Compound & Method & Remark & Result \\
\hline
glassy Sr0.31Si0.24Al0.23Ta0.22Ox & ML-HSE06 & a learned potential made the glass & estimated bandgap with tail states 5.2 eV \\
amorphous Se83Al17 oxynitride with 26% N & ML-HSE06 & a learned potential made the glass & estimated bandgap with tail states 3.4 eV \\
glassy Si-Sc-Ti-O-N (cation ratio Si:Sc:Ti = 75:20:5, N/(N+O) = 0.35) & ML-HSE06 & a learned potential made the glass & estimated bandgap with tail states 3.7 eV \\
glassy Ge–Te–Se–S (36 at.% Ge, 34 at.% Te, 12 at.% Se and 18 at.% S) & ML-HSE06 & a learned potential made the glass & estimated Eg (without band tails) 1.6 eV \\
glassy Si0.55La0.38Sc0.07Ox & ML-r2SCAN & a learned potential made the glass & estimated bandgap with tail states 4.6 eV \\
glassy Ga–Ge–Se–S (9 at.% Ga, 11 at.% Ge, 75 at.% Se and 5 at.% S) & ML-r²SCAN+D3 & a learned potential made the glass & estimated Eg (without band tails) 1.5 eV \\
glassy La0.57Al0.28Si0.15Ox & ML-r2SCAN & a learned potential made the glass & estimated bandgap with tail states 4.2 eV \\
glassy Si0.55Al0.32Y0.13Ox & ML-HSE06 & a learned potential made the glass & estimated bandgap with tail states 5.8 eV \\
amorphous Si53Al35Sc12 oxynitride with 23% N & ML-HSE06 & a learned potential made the glass & estimated bandgap with tail states 4.4 eV \\
glassy Ge-Mg-O-N (cation ratio Ge:Mg = 79:21, N/(N+O) = 0.35) & ML-HSE06 & a learned potential made the glass & estimated bandgap with tail states 3.5 eV \\
glassy Y-Ga-Ta-O-N (cation ratio Y:Ga:Ta = 47:43:10, N/(N+O) = 0.12) & ML-HSE06 & a learned potential made the glass & estimated bandgap with tail states 4.1 eV \\
glassy Si0.67Al0.21Sc0.12Ox & ML-r2SCAN & a learned potential made the glass & estimated bandgap with tail states 4.4 eV \\
glassy Ge–Si–Se (40 at.% Ge, 17 at.% Si and 43 at.% Se) & ML-HSE06 & a learned potential made the glass & estimated Eg (without band tails) 1.8 eV \\
amorphous As83Ta12Al5 oxynitride with 25% N & ML-HSE06 & a learned potential made the glass & estimated bandgap with tail states 3.3 eV \\
amorphous Sb93Sc7 oxide & ML-HSE06 & a learned potential made the glass & estimated bandgap with tail states 3.5 eV \\
amorphous Si76Mg24 oxynitride with 23% N & ML-r2SCAN & a learned potential made the glass & estimated bandgap with tail states 3.6 eV \\
amorphous As29Si3S68 & ML-r²SCAN+D3 & a learned potential made the glass & estimated Eg (without band tails) 2.2 eV \\
amorphous Si16Se42S42 & ML-r²SCAN+D3 & a learned potential made the glass & estimated Eg (without band tails) 2.1 eV \\
glassy Al–Se (18 at.% Al and 82 at.% Se) & ML-r²SCAN+D3 & a learned potential made the glass & estimated Eg (without band tails) 1.5 eV \\
amorphous Si54Al25Hf21 oxide & ML-r2SCAN & a learned potential made the glass & estimated bandgap with tail states 4.4 eV \\
glassy Si-Ta-Y-O-N (cation ratio Si:Ta:Y = 64:32:4, N/(N+O) = 0.38) & ML-HSE06 & a learned potential made the glass & estimated bandgap with tail states 3.3 eV \\
glassy Si-Y-Ta-Al-O-N (cation ratio Si:Y:Ta:Al = 50:22:18:10, N/(N+O) = 0.1) & ML-HSE06 & a learned potential made the glass & estimated bandgap with tail states 4.5 eV \\
glassy Si0.54Al0.46Ox & ML-HSE06 & a learned potential made the glass & estimated bandgap with tail states 5.8 eV \\
amorphous Si59Ti28Ta13 oxide & ML-r2SCAN & a learned potential made the glass & estimated bandgap with tail states 3.4 eV \\
glassy Ga–Ge–Se–S (9 at.% Ga, 15 at.% Ge, 57 at.% Se and 19 at.% S) & ML-HSE06 & a learned potential made the glass & estimated Eg (without band tails) 2.2 eV \\
glassy Se–S (82 at.% Se and 18 at.% S) & ML-HSE06 & a learned potential made the glass & estimated Eg (without band tails) 2.4 eV \\
amorphous La56Si44 oxynitride with 22% N & ML-r2SCAN & a learned potential made the glass & estimated bandgap with tail states 3.3 eV \\
glassy Ge–Se–S (26 at.% Ge, 57 at.% Se and 17 at.% S) & ML-r²SCAN+D3 & a learned potential made the glass & estimated Eg (without band tails) 1.9 eV \\
glassy Ga–Ge–Te–S (12 at.% Ga, 16 at.% Ge, 61 at.% Te and 11 at.% S) & ML-r²SCAN+D3 & a learned potential made the glass & estimated Eg (without band tails) 1.0 eV \\
glassy Ge–As–Se–S (16 at.% Ge, 37 at.% As, 30 at.% Se and 17 at.% S) & ML-HSE06 & a learned potential made the glass & estimated Eg (without band tails) 2.1 eV \\
amorphous Si73Al27 oxynitride with 13% N & ML-HSE06 & a learned potential made the glass & estimated bandgap with tail states 5.1 eV \\
glassy Si0.54La0.29Sc0.17Ox & ML-HSE06 & a learned potential made the glass & estimated bandgap with tail states 5.8 eV \\